Machine-learning estimates for real and hypothetical materials (not simulated directly):

Pd in Al at 400 K
functional: ML-r2SCAN
free energy of solute segregation to grain boundaries: -0.40 eV

F in Ag at 600 K
functional: ML-r2SCAN
free energy of solute segregation to grain boundaries: -0.61 eV

arsenic in aluminum at 450 K
functional: ML-r2SCAN
free energy of solute segregation to grain boundaries: -0.50 eV

cadmium in rhodium at 600 K
functional: ML-r2SCAN
free energy of solute segregation to grain boundaries: -0.60 eV

N in Cu at 400 K
functional: ML-r2SCAN
free energy of solute segregation to grain boundaries: -0.68 eV

palladium in tantalum at 700 K
functional: ML-r2SCAN
free energy of solute segregation to grain boundaries: -0.52 eV

germanium in copper at 450 K
functional: ML-r2SCAN
free energy of solute segregation to grain boundaries: -0.40 eV

gallium in copper at 800 K
functional: ML-r2SCAN
free energy of solute segregation to grain boundaries: -0.22 eV

Li in Mo at 450 K
functional: ML-r2SCAN
free energy of solute segregation to grain boundaries: -0.59 eV

chlorine in aluminum at 600 K
functional: ML-r2SCAN
free energy of solute segregation to grain boundaries: -1.41 eV

phosphorus in nickel at 550 K
functional: ML-r2SCAN
free energy of solute segregation to grain boundaries: -1.05 eV

barium in hexagonal close-packed cobalt at 900 K
functional: ML-r2SCAN
free energy of solute segregation to grain boundaries: -2.03 eV